Learned estimates of DFT results for known or invented materials (not first-principles results).

ML-r²SCAN and r²SCAN+rVV10 run on trigonal Sn3NaIBr6 (space group P321) finished: electronic contribution to the dielectric constant = 5.11
ML-r²SCAN+rVV10 run on tetragonal In2CsAsS2 (space group I-4m2), (116) surface plane, from the bulk band edges finished: ionization potential (IP) = 4.91 eV
ML-r²SCAN+rVV10 run on amorphous In74Sn17Mg9 oxide (remark: a learned potential made the glass) finished: density ρ = 6.61 g/cm3
ML-DFT (r2SCAN) run on amorphous AlSiScOx (Al:Si:Sc = 66:19:15) (remark: a learned potential made the glass) finished: static dielectric constant = 8.8
ML-hybrid DFT (HSE06) run on rhombohedral Ga2Sr3As2S2 (space group R-3m), (01-12) surface plane, from the bulk band edges finished: ionization potential (IP) = 3.15 eV
ML-DFT (r2SCAN) run on crystalline Au3Mo on amorphous Al2O3 with 2 O/nm² between them (remark: a learned potential made the glass; this method failed a lab check) finished: Φm,eff = 5.40 eV
ML-HSE06 + SOC run on Sn/InxGa1−xP (x = 0.0625) heterostructure, (110) orientation, at the in-plane lattice constant of GaAs (remark: this method failed a lab check) finished: conduction-band offset (In0.0625Ga0.9375P minus Sn) = 0.41 eV
ML-r²SCAN+rVV10 run on monoclinic K5H5S6O4 (space group P2/m) finished: electron band mass = 1.14 mₑ
ML-DFT (r2SCAN) run on amorphous SiSrMgOx (Si:Sr:Mg = 73:18:9) (remark: a learned potential made the glass) finished: static dielectric constant = 6.17
ML-r²SCAN+rVV10 run on tetragonal Ba3SiO5(110) with a rhombohedral Pt2Te3(0001) overlayer (remark: this method failed a lab check) finished: separation work = 0.46 J m⁻²
ML-r²SCAN+rVV10 run on HfSiS/monolayer MoSSe (Se side down) finished: unrelaxed W_sep = 0.30 J m⁻²
ML-hybrid DFT (HSE06) run on monoclinic Zn3FeCd4Ag8Se12S4 (space group Cm) finished: predicted VBM–CBM gap = 0.00 eV
ML-r²SCAN+rVV10 run on cubic RbCl(100) with a monoclinic Ni3Sn4(100) overlayer (remark: this method failed a lab check) finished: separation work = 0.57 J m⁻²
ML-DFT (r2SCAN) run on amorphous Ta–P (79 at.% Ta and 21 at.% P) (remark: a learned potential made the glass) finished: E_form = -0.29 eV per atom
ML-r²SCAN and HSE06 run on triclinic PtFeZr2F14 (space group P-1) finished: electronic contribution to the dielectric constant = 2.37
ML-DFT (r2SCAN) run on TiZr3 (space group I4/mmm) finished: average linear thermal expansion coefficient at room temperature = 7.5 ×10⁻⁶ K⁻¹
ML-r²SCAN with HSE06's shift run on amorphous Si–Sb–Te (14 at.% Si, 26 at.% Sb and 60 at.% Te) (remark: a learned potential made the glass; this method failed a lab check) finished: predicted Tauc-plot optical bandgap = 0.87 eV
ML-DFT (r2SCAN) run on triclinic C8H13NO7 (space group P-1) finished: ε_elec from r2SCAN = 2.60
an ML model of the study of adsorption in HSE06+D4 (starting from r²SCAN+rVV10's structures) run on Sc2CoRu3 (space group R-3m), (0001) surface finished: carbon adsorption energy E_ads at the HSE06-D4 level = 1.30 eV
ML-DFT (r2SCAN) run on tetragonal Li4OCl2 (space group I4/mmm), Cl–Li exchange defect, charge: 0 finished: defect formation energy E_form of a closely spaced antisite pair = 4.83 eV
ML-hybrid DFT (HSE06) run on triclinic Au3PtMoTlO8 (space group P-1), (01-1) surface plane, from the bulk band edges finished: ionization potential (IP) = 6.19 eV
ML-DFT (r2SCAN) run on Ta3Ti3Al2Sn2Mo2 (space group Ibam) finished: formation energy = -0.26 eV per atom
ML-r²SCAN+rVV10 with HSE06 band edges run on monolayer BiOI on CoSi2(111) (remark: this method failed a lab check) finished: n-SBH = 0.06 eV
ML-r²SCAN+rVV10 run on Nb(110) deposited on YB6(111) (calcium hexaboride type) (remark: this method failed a lab check) finished: ideal work of separation (W_sep) = 3.39 J m⁻²
ML-DFT (r2SCAN) run on orthorhombic AgSr2Ba5 (space group Pbam) finished: G = 6.0 GPa
ML-DFT (r2SCAN) run on Al2TaVN4 (space group Pmmn), (001) surface finished: ionization potential (IP) = 3.53 eV
ML-r²SCAN+rVV10 run on orthorhombic Ag2NaO2 (space group Pnma) finished: predicted VBM–CBM gap = 0.05 eV
ML-r²SCAN+U run on trigonal AlZnAgF6 (space group P-31c) finished: G = 18.4 GPa
ML-DFT (PBEsol) run on cubic Zn3Cu8Ti4Sc (space group Pm-3m) finished: G = 45.9 GPa
ML-hybrid DFT (HSE06) run on orthorhombic ZnBaGeSe4 (space group Fdd2) finished: predicted VBM–CBM gap = 2.71 eV
ML-DFT (r2SCAN) run on amorphous Ta56Si44 oxynitride with 24% N (remark: a learned potential made the glass) finished: E_form = -2.39 eV per atom
ML-DFT (r2SCAN) run on Sb3Ti–a-HfSiO4 interface, interfacial oxygen 7 nm⁻² (remark: a learned potential made the glass; this method failed a lab check) finished: Φm,eff = 4.98 eV